| Crystal | Theory | Remark | Formation energy per atom (E_form) [eV atom⁻¹] |
|---|---|---|---|
| CaZrTaMg glass (atomic ratio Ca:Zr:Ta:Mg = 64:22:11:3) | ML-r²SCAN | a learned potential made the glass | 0.2 |